These calculated values have been blurred a little, so none is exact

Formula & System & Theory & Remark & Result \\
\hline
tetragonal SrTiO3 & complex of a vacancy on the Sr sublattice and the Sr vacancy at nearest-neighbour separation & approximate HSE06 & sensitive to the host's soft mode; the perfect host can distort, which the reference lacks; the host may rearrange around v_Sr–v_Sr(0); the host may rearrange around v_Sr(0) & binding energy in the neutral charge state 1.05 eV \\
4H-SiC & B on C's site next to Mg on Si's site & approximate HSE06 & B_C–Mg_Si can rearrange into a lower defect & binding energy (positive if they attract) (B_C(-1) + Mg_Si(-2) → B_C–Mg_Si(-3)) -1.84 eV \\
anatase (TiO2) & yttrium on the titanium site paired with yttrium on the titanium site & approximate HSE06 & the host may rearrange around Y_Ti–Y_Ti(+1); the host may rearrange around Y_Ti(+1) & charge-conserving binding energy for Y_Ti(0) + Y_Ti(+1) → Y_Ti–Y_Ti(+1) 0.27 eV \\
zinc-blende GaAs & Mg substituting for Ga next to S replacing an As atom & approximate HSE06 & - & binding energy (positive if they attract) (Fermi level at the conduction band's bottom) 0.82 eV \\